Machine-learning estimates, not calculations

1. Ga4GeO8 (20-1) [C2/m] deposited on RbLaSe2 (0001) [R-3m]: surrogate r²SCAN+rVV10 work of separation (WoS) 0.54 J/m^2